Machine-learning estimates, not calculations

A Na interstitial beside Cl replacing a C atom in 4H-SiC was studied in estimated HSE06, where its charge-conserving binding energy for Cl_C(-1) + Na_i(+1) → Cl_C–Na_i(0) equals 1.14 eV.

The La_Ce-Te_O pair in ceria (CeO2) (Fm-3m) was studied in ML-predicted HSE06, where its binding energy of the pair in charge state -1 equals 0.52 eV.

Cd_int with charge +2 in LiTaO3 (rhombohedral) was studied in surrogate HSE06, where its kinetic barrier to long-range diffusion equals 1.3 eV.

Within surrogate HSE06, Sb at a site normally held by Ge and N at an interstitial site side by side in alpha-Ge is found to have a fixed-charge binding energy for Sb_Ge(+1) + N_i(+1) → Sb_Ge–N_i(+2) of -0.05 eV.